Surrogate-model predictions for possibly hypothetical materials (not first-principles results).

calcium sodium plutonium fluoride CaNa₂PuF₈ [P1̄] / ML-r²SCAN+rVV10 shifted to the HSE06 gap / direct absorption onset at α = 1 μm⁻¹ 4.63 eV
RbV6I11 [P6322] / ML-r²SCAN+rVV10 shifted to the HSE06 gap / direct absorption onset at α = 1 μm⁻¹ 2.85 eV
Y4SiO8 [Pnma] / ML-r²SCAN shifted to the HSE06 gap / direct absorption onset at α = 1 μm⁻¹ 6.15 eV
gadolinium iodide GdI₃ [R3̄] / ML-r²SCAN shifted to the HSE06 gap + SOC / direct absorption onset at α = 1 μm⁻¹ 3.32 eV
Ba₄Cl₅Cs₃Ge₃O₉ [P6₃mc] / ML-r²SCAN shifted to the HSE06 gap / direct absorption onset at α = 1 μm⁻¹ 6.03 eV
Y5TaMo2O16 [P2/c] / ML-r²SCAN shifted to the HSE06 gap / direct absorption onset at α = 1 μm⁻¹ 4.01 eV
C10H20Cl3NbO2 [P-1] / ML-r²SCAN+rVV10 shifted to the HSE06 gap / direct absorption onset at α = 1 μm⁻¹ 3.44 eV
Mo₆Na₂S₂₄Ti₃V [P1] / ML-r²SCAN+U shifted to the HSE06 gap / direct absorption onset at α = 1 μm⁻¹ 1.31 eV
AsBa₄Br₂P [P2/m] / ML-r²SCAN+rVV10 shifted to the HSE06 gap / direct absorption onset at α = 1 μm⁻¹ 1.75 eV
holmium aluminum chloride HoAl₃Cl₁₂ [P3₁12] / ML-r²SCAN+rVV10 shifted to the HSE06 gap / direct absorption onset at α = 1 μm⁻¹ 5.97 eV
lithium tungsten oxide Li₆W₂O₇ [P1̄] / ML-r²SCAN+U shifted to the HSE06 gap / direct absorption onset at α = 1 μm⁻¹ 2.01 eV
Ge₃H₇O₃P₃S [P2₁/c] / ML-r²SCAN+rVV10 shifted to the HSE06 gap / direct absorption onset at α = 1 μm⁻¹ 4.16 eV
manganese zirconium oxide Mn₂ZrO₆ [C2/m] / ML-r²SCAN+U shifted to the HSE06 gap / direct absorption onset at α = 1 μm⁻¹ 3.39 eV
Au3(P2O7)2 [P-1] / ML-r²SCAN+U shifted to the HSE06 gap / direct absorption onset at α = 1 μm⁻¹ 1.73 eV
B₂KSe₇Ti [C2] / ML-r²SCAN+rVV10 shifted to the HSE06 gap / direct absorption onset at α = 1 μm⁻¹ 1.71 eV
lead tantalum molybdenum oxide PbTa₂MoO₈ [Cmmm] / ML-r²SCAN shifted to the HSE06 gap / direct absorption onset at α = 1 μm⁻¹ 2.08 eV
gadolinium tin bromide Gd₂SnBr₂ [P3̄m1] / ML-r²SCAN+rVV10 shifted to the HSE06 gap / direct absorption onset at α = 1 μm⁻¹ 0.72 eV
O₆SbSrTa [P3̄1c] / ML-r²SCAN shifted to the HSE06 gap / direct absorption onset at α = 1 μm⁻¹ 5.32 eV
C13H10F2N2O3 [P-1] / ML-r²SCAN+rVV10 shifted to the HSE06 gap / direct absorption onset at α = 1 μm⁻¹ 3.65 eV
rubidium beryllium hydride Rb₃BeH₅ [I4/mcm] / ML-r²SCAN shifted to the HSE06 gap / direct absorption onset at α = 1 μm⁻¹ 4.75 eV
C₁₅H₉IMnO₃ [P1̄] / ML-r²SCAN+rVV10 shifted to the HSE06 gap / direct absorption onset at α = 1 μm⁻¹ 3.28 eV
F₄NbO₄P [C2/m] / ML-r²SCAN+rVV10 shifted to the HSE06 gap / direct absorption onset at α = 1 μm⁻¹ 4.76 eV
potassium scandium selenide KSc₅Se₈ [C2/m] / ML-r²SCAN+rVV10 shifted to the HSE06 gap / direct absorption onset at α = 1 μm⁻¹ 2.33 eV
KTlSiSe3 [C2/m] / ML-r²SCAN shifted to the HSE06 gap / direct absorption onset at α = 1 μm⁻¹ 2.82 eV
gallium chromium zirconium selenide GaCr₃ZrSe₈ [R3m] / ML-r²SCAN shifted to the HSE06 gap / direct absorption onset at α = 1 μm⁻¹ 1.17 eV
lead gallium uranium chloride PbGa₂UCl₈ [P2/m] / ML-r²SCAN+rVV10 shifted to the HSE06 gap / direct absorption onset at α = 1 μm⁻¹ 2.90 eV
C3H5InO2 [P21/c] / ML-r²SCAN+rVV10 shifted to the HSE06 gap / direct absorption onset at α = 1 μm⁻¹ 4.91 eV
iron hafnium telluride FeHfTe [F4̄3m] / ML-r²SCAN shifted to the HSE06 gap / direct absorption onset at α = 1 μm⁻¹ 2.30 eV
GdK₃O₈P₂ [P2₁/m] / ML-r²SCAN shifted to the HSE06 gap / direct absorption onset at α = 1 μm⁻¹ 6.91 eV
CaCl₂F₈ [I422] / ML-r²SCAN shifted to the HSE06 gap / direct absorption onset at α = 1 μm⁻¹ 5.67 eV
Na2Sr3I8 [P-62m] / ML-r²SCAN+rVV10 shifted to the HSE06 gap / direct absorption onset at α = 1 μm⁻¹ 4.92 eV
lanthanum nickel aluminum oxide La₂NiAlO₆ [C2/m] / ML-r²SCAN+U shifted to the HSE06 gap / direct absorption onset at α = 1 μm⁻¹ 2.42 eV